{"compound": "orthorhombic ZnInGaO4", "space_group": "Cmcm", "system": "Ga-site Si (SiGa), in the growth that favours it most", "method": "ML-r2SCAN with HSE06 band edges", "remark": "further charges may be stable", "defect formation energy at mid-gap [eV]": -1.2}
{"compound": "monoclinic RbLaMo2O8", "space_group": "C2/m", "system": "O-site N (NO)", "method": "an ML model of the study of a defect (r2SCAN, against HSE06's band edges)", "remark": "further charges may be stable", "defect formation energy at mid-gap under the most favorable growth conditions [eV]": 2.8}
{"compound": "tetragonal Ni4Hf3O10", "space_group": "I4/mmm", "system": "Hf-site Al (AlHf), in the growth that favours it most", "method": "ML-r2SCAN with HSE06 band edges", "remark": "further charges may be stable", "defect formation energy at mid-gap [eV]": 0.7}
{"compound": "Au2ThTe3", "space_group": "C2/m", "system": "Te vacancy, in the growth that favours it most", "method": "ML-r2SCAN with HSE06 band edges", "remark": "further charges may be stable", "defect formation energy at mid-gap [eV]": 1.9}
{"compound": "tetragonal AgIn3As2Se2", "space_group": "P-4m2", "system": "antisite Se on the As sublattice (SeAs), in the growth that favours it most", "method": "ML-r2SCAN+rVV10 with HSE06 band edges", "remark": "further charges may be stable", "defect formation energy at mid-gap [eV]": -0.1}
{"compound": "monoclinic B8O", "space_group": "P2_1/m", "system": "O monovacancy (VO)", "method": "an ML model of the study of a defect (r2SCAN+rVV10, against HSE06's band edges)", "remark": "further charges may be stable", "defect formation energy at mid-gap under the most favorable growth conditions [eV]": 1.2}
{"compound": "hexagonal Ca5GeP2", "space_group": "P6_3/mmc", "system": "P self-interstitial (P_i), in the growth that favours it most", "method": "ML-r2SCAN with HSE06 band edges", "remark": "further charges may be stable", "defect formation energy at mid-gap [eV]": 1.1}
{"compound": "hexagonal Na3Sr3AlP4", "space_group": "P6_3mc", "system": "P-site Cd (CdP)", "method": "an ML model of the study of a defect (r2SCAN, against HSE06's band edges)", "remark": "further charges may be stable", "defect formation energy at mid-gap under the most favorable growth conditions [eV]": 1.6}
{"compound": "monoclinic Zn2HfO4", "space_group": "C2/m", "system": "H interstitial defect (H_i)", "method": "an ML model of the study of a defect (r2SCAN, against HSE06's band edges)", "remark": "further charges may be stable", "defect formation energy at mid-gap under the most favorable growth conditions [eV]": 0.3}
{"compound": "rhombohedral SrThGaS5", "space_group": "R-3m", "system": "S-site Bi (BiS), in the growth that favours it most", "method": "ML-r2SCAN with HSE06 band edges", "remark": "further charges may be stable", "defect formation energy at mid-gap [eV]": 1.9}
{"compound": "chalcopyrite MgGeSb2", "system": "Sb-site N (NSb), in the growth that favours it most", "method": "ML-r2SCAN+rVV10 with HSE06 band edges", "remark": "further charges may be stable", "defect formation energy at mid-gap [eV]": 2.3}
{"compound": "orthorhombic SrVO2(SeO3)F", "space_group": "Pbca", "system": "vanadium-site Ru (Ru_V), in the growth that favours it most", "method": "ML-r2SCAN with HSE06 band edges", "remark": "further charges may be stable", "defect formation energy at mid-gap [eV]": 1.8}
{"compound": "orthorhombic Na3AgO2", "space_group": "Ibam", "system": "O-site N (NO), in the growth that favours it most", "method": "ML-r2SCAN with HSE06 band edges", "remark": "further charges may be stable", "defect formation energy at mid-gap [eV]": 4.0}
{"compound": "Li2TaNbSe4", "space_group": "Ima2", "system": "Li vacancy, in the growth that favours it most", "method": "ML-r2SCAN with HSE06 band edges", "remark": "further charges may be stable", "defect formation energy at mid-gap [eV]": -0.2}
{"compound": "cubic MgTiF6", "space_group": "Fm-3m", "system": "antisite F on the Ti sublattice (FTi), in the growth that favours it most", "method": "ML-r2SCAN with HSE06 band edges", "remark": "further charges may be stable", "defect formation energy at mid-gap [eV]": 5.2}
{"compound": "tetragonal CsAg5Te3", "space_group": "P4_2/mnm", "system": "Te-site F (FTe), in the growth that favours it most", "method": "ML-r2SCAN+rVV10 with HSE06 band edges", "remark": "further charges may be stable", "defect formation energy at mid-gap [eV]": 1.6}
{"compound": "monoclinic Na2SnIr2S6", "space_group": "C2/m", "system": "antisite Na on the Ir sublattice (NaIr), in the growth that favours it most", "method": "ML-r2SCAN+rVV10 with HSE06 band edges", "remark": "further charges may be stable", "defect formation energy at mid-gap [eV]": 1.3}
{"compound": "tetragonal Ga2AlSb3", "space_group": "I-4m2", "system": "Ga-site Si (SiGa), in the growth that favours it most", "method": "ML-r2SCAN+rVV10 with HSE06 band edges", "remark": "further charges may be stable", "defect formation energy at mid-gap [eV]": 0.8}
{"compound": "cubic ordered Mg0.25Hg0.75Te", "space_group": "P-43m", "system": "Mg-site Al (AlMg), in the growth that favours it most", "method": "ML-r2SCAN+rVV10 with HSE06 band edges", "remark": "further charges may be stable", "defect formation energy at mid-gap [eV]": -0.2}
{"compound": "trigonal LaGeBO5", "space_group": "P3_1", "system": "B-site Be (BeB), in the growth that favours it most", "method": "ML-r2SCAN with HSE06 band edges", "remark": "further charges may be stable", "defect formation energy at mid-gap [eV]": -0.4}
{"compound": "cubic Bi12PtO20", "space_group": "I23", "system": "Pt-site C (CPt), in the growth that favours it most", "method": "ML-r2SCAN with HSE06 band edges", "remark": "further charges may be stable", "defect formation energy at mid-gap [eV]": 1.1}
{"compound": "orthorhombic Li5SbS4", "space_group": "Cmc2_1", "system": "antisite Sb on the S sublattice (SbS), in the growth that favours it most", "method": "ML-r2SCAN with HSE06 band edges", "remark": "further charges may be stable", "defect formation energy at mid-gap [eV]": 1.9}
{"compound": "orthorhombic Sr5Sn2P6", "space_group": "Pbam", "system": "Sr-site K (KSr)", "method": "an ML model of the study of a defect (r2SCAN, against HSE06's band edges)", "remark": "further charges may be stable", "defect formation energy at mid-gap under the most favorable growth conditions [eV]": 0.7}
{"compound": "triclinic Ru3Al2Si3", "space_group": "P-1", "system": "Ru-site Sr (SrRu), in the growth that favours it most", "method": "ML-r2SCAN with HSE06 band edges", "remark": "further charges may be stable", "defect formation energy at mid-gap [eV]": 5.4}